Surrogate-model predictions

AlF3(11−20)/La(001) interface by ML-predicted r2SCAN+rVV10 (remark: this method failed a lab check: a work of adhesion's change between two substrates) -> reversible work per unit area to separate the interface into two free surfaces 0.65 J/m^2
Cu3NbSe4(110) [P-43m] covered by NbN(10-11) [P-6m2] by ML-predicted r2SCAN+rVV10 (remark: this method failed a lab check: work of separation) -> work per unit area to separate the interface into two free surfaces 1.71 J/m^2
MgGeAs2(001) [I-42d] covered by CoSi(100) [P213] by ML-predicted r2SCAN+rVV10 (remark: this method failed a lab check: work of separation) -> work per unit area to separate the interface into two free surfaces 2.05 J/m^2
HfSiO4(100) [I41/amd] covered by CsBr(110) [Pm-3m] by ML-predicted r2SCAN+rVV10 -> work per unit area to separate the interface into two free surfaces 0.64 J/m^2
I-42d CdSnP2(110) on I-42d ZnSnAs2(110) by ML-predicted r2SCAN+rVV10 -> work per unit area to separate the interface into two free surfaces 1.59 J/m^2
ScNiSb(110) [F-43m] covered by Fe(100) [Im-3m] by ML-predicted r2SCAN+rVV10 (remark: this method failed a lab check: work of separation) -> work per unit area to separate the interface into two free surfaces 2.76 J/m^2
SrCN2(11-20) [R-3m] covered by Au(110) [Fm-3m] by ML-predicted r2SCAN+rVV10 (remark: this method failed a lab check: work of separation) -> work per unit area to separate the interface into two free surfaces 0.87 J/m^2
Sc2S3(001) [Fddd] covered by Co(0001) [P63/mmc] by ML-predicted r2SCAN+rVV10 (remark: this method failed a lab check: work of separation) -> work per unit area to separate the interface into two free surfaces 1.47 J/m^2
BiNbO4(100) [Pnna] covered by NbIr(101) [P4/mmm] by ML-predicted r2SCAN+rVV10 (remark: this method failed a lab check: work of separation) -> work per unit area to separate the interface into two free surfaces 2.49 J/m^2
SrMg2Sb2(0001) [P-3m1] covered by Ca(100) [Fm-3m] by ML-predicted r2SCAN+rVV10 (remark: this method failed a lab check: work of separation) -> work per unit area to separate the interface into two free surfaces 1 J/m^2
Cs2ZrCl6(111) [Fm-3m] covered by Cu(100) [Fm-3m] by ML-predicted r2SCAN+rVV10 (remark: this method failed a lab check: work of separation) -> work per unit area to separate the interface into two free surfaces 0.32 J/m^2
ZnCl2(010) [Pna21] covered by MgF2(110) [P42/mnm] by ML-predicted r2SCAN+rVV10 -> work per unit area to separate the interface into two free surfaces 0.64 J/m^2
NaInSe2(10-14) [R-3m] covered by HoAs(100) [Fm-3m] by ML-predicted r2SCAN+rVV10 (remark: this method failed a lab check: work of separation) -> work per unit area to separate the interface into two free surfaces 1.05 J/m^2
TaN(10-10) [P-6m2] covered by TaB2(10-11) [P6/mmm] by ML-predicted r2SCAN+rVV10 -> work per unit area to separate the interface into two free surfaces 2.29 J/m^2
Fd-3m YNi2(110) on P63/mmc Pt2B(0001) by ML-predicted r2SCAN+rVV10 -> work per unit area to separate the interface into two free surfaces 4.18 J/m^2
BaF2(110) [Fm-3m] covered by YPt2(110) [Fd-3m] by ML-predicted r2SCAN+rVV10 (remark: this method failed a lab check: work of separation) -> work per unit area to separate the interface into two free surfaces 1.37 J/m^2